Estimates, from a fitted model

Columns: ML-estimated total thermal conductivity [W/(cm K)]; ML-estimated formation energy [eV/atom]; ML-estimated bulk modulus B [gigapascals]; ML-estimated shear modulus [gigapascals]; ML-estimated volume per atom [Å³]
TaCu3Te0.79S3.21, 0.0247 -0.64 43.8 24.8 21
NbP<sub>0.76</sub>Sn<sub>0.19</sub>, 0.137 -0.85 176 95 16.4
Bi<sub>3</sub>S<sub>6</sub>In, 0.0072 -0.41 41.3 20.0 25
NaAl2AgS4, 0.0116 -1.19 49.0 16.5 22
MgCd2Sb2, 0.0127 -0.24 42.8 16.4 27
silicon monoselenide, 0.070 -0.43 27.1 17.3 24
WH<sub>5</sub>Ga<sub>5</sub>Cl<sub>3</sub>, 0.0176 -0.46 20.8 11.8 17.4
K2BaP4O12, 0.0129 -2.70 34.6 20.7 15.2
Er<sub>2</sub>Sc<sub>2</sub>Yb<sub>2</sub>Si<sub>6</sub>O<sub>21</sub>, 0.0413 -3.53 159 70 12.3
La<sub>0.99</sub>Nd<sub>0.01</sub>VO<sub>4</sub>, 0.0458 -3.19 102 40.8 14.0
La<sub>2</sub>V<sub>2</sub>O<sub>7</sub>F<sub>2</sub>, 0.0224 -3.32 94 38.9 13.6
AgRbI<sub>2</sub>, 0.00329 -1.01 14.6 6.0 39
BaTi(PO4)(OCs), 0.0136 -2.94 62 34.6 16.5
Gd<sub>2.93</sub>Ba<sub>0.07</sub>Fe<sub>5</sub>O<sub>12</sub>, 0.0427 -2.55 156 70 12.1
Mg2Ge0.35Si0.65, 0.0398 -0.29 54 47.4 21
P4/nmm BaClPbBiS3, 0.0059 -1.19 34.4 20.5 28
Cs4Tl2Cd2PbBr12, 0.00246 -1.40 17.6 8.3 37
Bi<sub>1.9</sub>Sb<sub>0.1</sub>Te<sub>3</sub>, 0.0131 -0.16 35.1 18.7 34
Cd<sub>9</sub>In<sub>2</sub>Hg<sub>4</sub>Te<sub>16</sub>, 0.0074 -0.39 36.7 14.0 33
Y<sub>2</sub>SiS<sub>5</sub>, 0.0196 -1.81 66 32.5 21
La<sub>0.9</sub>Sr<sub>0.1</sub>SbSe<sub>2</sub>O, 0.0124 -1.77 52 24.2 24
Ge0.93Sn0.07, 0.096 -0.01 71 45.3 23
Sm<sub>2</sub>Zr<sub>2</sub>S<sub>7</sub>, 0.0106 -2.08 83 40.1 22
Zn<sub>0.7888</sub>Cd<sub>0.1972</sub>Te<sub>0.755</sub>Sb<sub>0.259</sub>, 0.0212 -0.46 48.5 22.1 29